# Properties predicted by machine learning for known or invented materials (not simulated directly)

Calculations on Pbam Bi2Al4O9(100) on P213 OsSi(110) with ML-r²SCAN+rVV10 with HSE06 band edges yield a valence band discontinuity ΔE$_v$ (positive if higher in Bi$_2$Al$_4$O$_9$) of -2.25 eV.

Calculations on Pnma BaI2(100) on P4/nmm WO3(001) with ML-r²SCAN+rVV10 with HSE06 band edges yield a valence band discontinuity ΔE$_v$ (positive if higher in BaI$_2$) of 1.79 eV.

Calculations on HfO$_2$(100) [P4$_2$/nmc] covered by Ca$_3$BiN(110) [Pm$\bar{3}$m] with ML-r²SCAN+rVV10 with HSE06 band edges yield a valence band discontinuity ΔE$_v$ (positive if higher in Ca$_3$BiN) of 4.52 eV.

With ML-r²SCAN+rVV10 with HSE06 band edges, we obtain for InF$_3$(11$\bar{2}$0) [R$\bar{3}$c] covered by Li$_2$ZrF$_6$(10$\bar{1}$0) [P$\bar{3}$1m], fit 3 a valence band discontinuity ΔE$_v$ (positive if higher in Li$_2$ZrF$_6$) of 0.05 eV.

With ML-r²SCAN+rVV10 with HSE06 band edges, we obtain for Sb$_2$TeSe$_2$(0001) [R3m] covered by Li$_3$N(10$\bar{1}$0) [P6/mmm] a valence band discontinuity ΔE$_v$ (positive if higher in Li$_3$N) of 0.35 eV.

Calculations on ZrO$_2$(001) [P4$_2$/nmc] covered by Ta$_3$N$_5$(001) [Cmcm], fit 3 with ML-r²SCAN+rVV10 with HSE06 band edges yield a valence band discontinuity ΔE$_v$ (positive if higher in Ta$_3$N$_5$) of 2.52 eV.

Calculations on WSe$_2$(0001) [P6$_3$/mmc] covered by BaTe$_2$(112) [I4/mcm], fit 2 with ML-r²SCAN+rVV10 with HSE06 band edges yield a valence band discontinuity ΔE$_v$ (positive if higher in BaTe$_2$) of 0.98 eV.

With ML-r²SCAN+rVV10 with HSE06 band edges, we obtain for R-3m Ba2NF(10-14) on Fm-3m MgO(100) a valence band discontinuity ΔE$_v$ (positive if higher in Ba$_2$NF) of 2.40 eV.

With ML-r²SCAN+rVV10 with HSE06 band edges, we obtain for AlP(110) [F$\bar{4}$3m] covered by LiNbO$_2$(0001) [P6$_3$/mmc] a valence band discontinuity ΔE$_v$ (positive if higher in LiNbO$_2$) of 1.95 eV.

With ML-r²SCAN+rVV10 with HSE06 band edges, we obtain for 4H SiC(11$\bar{2}$0) covered by KI(100) [Fm$\bar{3}$m] a valence band discontinuity ΔE$_v$ (positive if higher in KI) of -1.02 eV.

With ML-r²SCAN+rVV10 with HSE06 band edges, we obtain for F-43m CdTe(111)A on P42/nmc ZrO2(001) a valence band discontinuity ΔE$_v$ (positive if higher in CdTe) of 3.78 eV.

Calculations on P-3m1 SrZn2P2(0001) on I-43d Bi4Si3O12(110) with ML-r²SCAN+rVV10 with HSE06 band edges yield a valence band discontinuity ΔE$_v$ (positive if higher in SrZn$_2$P$_2$) of 2.61 eV.